# A fitted model's guesses for possibly hypothetical materials (not first-principles results)

According to ML-r2SCAN, Sc3S in Cmcm has a plasma frequency of 2.18 eV.

At the ML-r2SCAN level, lanthanum palladium antimonide (La₂Pd₁₂Sb₇) in P-3 shows a plasma frequency of 2.70 eV.

According to ML-r2SCAN, gadolinium manganese silicide (GdMnSi) in P4/nmm has a plasma frequency of 1.39 eV.

According to ML-r2SCAN+rVV10, gold tin arsenide (AuSn₄As₃) in R3m has a plasma frequency of 2.52 eV.

According to ML-r2SCAN, V3W3Mo in P-1 has a plasma frequency of 5.82 eV.

According to ML-r2SCAN, ScMgPdCu intermetallic in F-43m has a plasma frequency of 6.34 eV.

According to ML-r2SCAN, BaCa₂MgPt₄ intermetallic in R-3m has a plasma frequency of 3.54 eV.

According to ML-r2SCAN, VNi₅Ga₄ intermetallic in P4/mmm has a plasma frequency of 4.87 eV.

According to ML-r2SCAN, Sc₂NiPt₂Zn intermetallic in Ibam has a plasma frequency of 3.14 eV.

According to ML-r2SCAN, Zr4Ta3CoOs9Rh in I4mm has a plasma frequency of 3.05 eV.

At the ML-r2SCAN level, SrNi2Pt2 in I4/mmm shows a plasma frequency of 3.89 eV.

According to ML-r2SCAN, ScPdAl intermetallic in Amm2 has a plasma frequency of 3.09 eV.

According to ML-r2SCAN, TaCoRuAu intermetallic in Pmmm has a plasma frequency of 3.17 eV.

According to ML-r2SCAN, yttrium ruthenium silicide (Y₃RuSi₃) in Pmmm has a plasma frequency of 2.43 eV.

According to ML-r2SCAN+rVV10, Ca₃IrAu₃Bi₂ intermetallic in P-62m has a plasma frequency of 3.55 eV.

At the ML-r2SCAN level, Ti₂Nb₆Pt intermetallic in C2/m shows a plasma frequency of 3.95 eV.

According to ML-r2SCAN, manganese nickel arsenide (Mn₂Ni₉As) in P4/mmm has a plasma frequency of 4.18 eV.

At the ML-r2SCAN level, LaRhPt4Si2 in P4/mmm shows a plasma frequency of 3.60 eV.

At the ML-r2SCAN level, scandium gallium sulfide (Sc₃GaS) in Pnma shows a plasma frequency of 2.15 eV.

According to ML-r2SCAN, Mo7Co4InN12 in P4/m has a plasma frequency of 1.88 eV.

According to ML-r2SCAN, Ca₂LaAg₆ intermetallic in Pm has a plasma frequency of 3.49 eV.

At the ML-r2SCAN level, RhLa14Co in Cmmm shows a plasma frequency of 2.34 eV.

According to ML-r2SCAN, Fe4CuRh in C2/m has a plasma frequency of 5.64 eV.

At the ML-r2SCAN level, Ca4La3Mg2Ni2Sn2 in Amm2 shows a plasma frequency of 1.90 eV.

At the ML-r2SCAN level, GaIn₂ intermetallic in P2/m shows a plasma frequency of 8.79 eV.

According to ML-r2SCAN, ErFeIr intermetallic in Imma has a plasma frequency of 3.59 eV.

At the ML-r2SCAN level, USiO in P4/nmm shows a plasma frequency of 2.12 eV.

According to ML-r2SCAN, Sr8Cu3NiP12Pd16 in Cmmm has a plasma frequency of 3.23 eV.

According to ML-r2SCAN, zirconium indium boride (Zr₃InB) in Pm-3m has a plasma frequency of 2.84 eV.

At the ML-r2SCAN level, Sc₅MgZr₄ intermetallic in P4/mmm shows a plasma frequency of 2.78 eV.

According to ML-r2SCAN, Ca₂Cu₄GeAl₃ in Pmma has a plasma frequency of 4.80 eV.

At the ML-r2SCAN level, HfMn8Zn2 in C2/m shows a plasma frequency of 1.87 eV.